Wherever a method is named below, the value is a machine-learned estimate of what it would give, not a calculation or measurement. Some random noise has been added.

With exchange and correlation described by ML-estimated r2SCAN+rVV10, the work of adhesion (energy per area to part the interface into relaxed surfaces, leaving the impurity where the energy is lower) for an overlayer of Pt(111) on YOF(0001) (rhombohedral oxyfluoride structure) with 5.8 Mg atoms per square nanometre at the buried interface (remark: this method failed a lab check: a work of adhesion's change between two substrates) is 1.2 J/m2.
In ML-estimated r2SCAN+rVV10, the relaxed adhesion energy (work per area to split the interface, minimized over which surface keeps the impurity) associated with Ag(111) on NiSi2(111) (fluorite structure) with F at an areal density of 14.0 nm^-2 trapped beneath the film (remark: this method has passed no lab check, and failed one on pairs that react) is 0.6 J/m².
The ML-estimated r2SCAN result for the relaxed separation work (lower of the values for leaving the impurity on the film or on the substrate) of the Ti(0001)/Al-ended Ti2AlC(0001) (211 MAX structure) junction incorporating 1.1e15 atoms/cm² of F (remark: not checked against measurements) is about 0.2 J/m².
Turning to an interface holding C impurities at 6.0e14 cm⁻² between Cu(001) and valentinite-type Sb2O3(100) (remark: this method failed a lab check: a work of adhesion's change between two substrates), the ML-estimated r2SCAN+rVV10 relaxed interfacial work of separation amounts to 0.4 J/m2.
The entry for Co(0001) bonded to WO3(001) (monoclinic tungsten trioxide structure) with C at an areal density of 4.6 nm^-2 in between (remark: not checked against measurements) records the ML-estimated r2SCAN relaxed film-substrate work of separation as 1.0 J/m2.
